## cubic HfRu (space group Pm-3m, #221)
ML-r2SCAN meta-GGA results
resistivity ρ at 300 K: 4.62 μΩ cm

## trigonal V2CF (space group P-3m1, #164)
ML-r2SCAN meta-GGA results
resistivity ρ at 300 K: 52 μΩ cm